Throughout this document, values are a machine-learned model's estimates of what the named functional would produce, not calculations or measurements. Some random noise has been added.

The defect-defect binding energy obtained with ML-estimated HSE06 for one Ag atom in place of a host Hf atom with the Ba-on-Si substitution as its nearest neighbour in HfSiO4 (I41/amd) (remark: all defects neutral) is 0.6 eV.
With exchange and correlation described by ML-estimated HSE06, the sequential binding energy (energy with which the preformed neutral cluster holds one further neutral interstitial) for the vacancy-dopant cluster Ge2V in silicon after capturing the B_i defect is about 7.4 eV.
As for a single N atom replacing O and the Sb-on-La substitution side by side in rhombohedral LaAlO3, the pair binding energy (neutral charge states, negative if unbound) with ML-estimated HSE06 comes out at about 3.9 eV.
What does ML-estimated r2SCAN+rVV10 give for the impurity-modified work of separation of Ag(001) on Mo2N(001) (anti-anatase structure) with 4.2 atoms of C per square nanometre where the two meet (remark: this method has passed no lab check, and failed one on pairs that react)? about 1.49 J/m2.
With ML-estimated r2SCAN+rVV10, the work of separation (relaxed separated slabs minus the joined interface, per unit area, with the impurity on its preferred side) for B-ended NbB2(0001) (aluminium diboride structure) covered first with C at 5.0 atoms per nm² and then with Pb(001) (remark: this method has passed no lab check, and failed one on pairs that react) is about 0.8 J/m².
